Machine-learning estimates, not calculations

## hexagonal Hf5Si3(10-10) on cubic GaP(100)
ML-estimated r2SCAN+rVV10 results
remark: this method failed a lab check: work of separation
work of separation: 3.22 J/m²

## cubic RbCl(110) on half-Heusler VFeSb(110)
ML-estimated r2SCAN+rVV10 results
work of separation: 0.51 J/m²